junction between GaSb and InxAl1−xAs (x = 0.0625), strained to GaSb (001) | ML-HSE06 with spin–orbit coupling (remark: this method failed a lab check) | conduction band offset Ec(In0.0625Al0.9375As) − Ec(GaSb) -0.13 eV
hexagonal titanium (Ti) (P6_3/mmc), Ru at infinite dilution | ML-DFT (r2SCAN) | solution energy E_sol (elemental solute reference) -0.23 eV
rhombohedral intermetallic YZr2 (R-3m) | ML-rev-vdW-DF2 | estimated electronic band gap 0.00 eV
tetragonal calcium iron oxide (Ca3Fe2O6) (I4/mmm), (001) face | ML-RPBE | H adsorption energy (RPBE) 0.01 eV